A fitted model's guesses for possibly hypothetical materials (not first-principles results)

Task: estimate the ML-r2SCAN+rVV10 result for a film of AuSn4(001) [Ccce] on MgCN2(11-20) [R-3m] (remark: this method failed a lab check).
Answer: work of interfacial separation 0.4 J/m^2

Q: What does an ML model of a dielectric-dependent hybrid + spin-orbit coupling give for the interface of YInO3 with SrSnO3 on a (001) Ba0.5Pb0.5Sn0.5Ti0.5O3 substrate (remark: this method failed a lab check)?
A: The ΔEv (YInO3 relative to SrSnO3) is 0.8 eV.

Task: estimate the ML-r2SCAN+U+rVV10 result for the (001) surface of RbWBr3 (space group P-1) (from the bulk band edges).
Answer: IP 5.0 eV

Q: What does ML-r2SCAN+rVV10 with HSE06 band edges give for NaInSe2(10-14) [R-3m] contacted by Pd7Se2(001) [P21/c] (remark: this method failed a lab check)?
A: The electron injection barrier is 0.4 eV.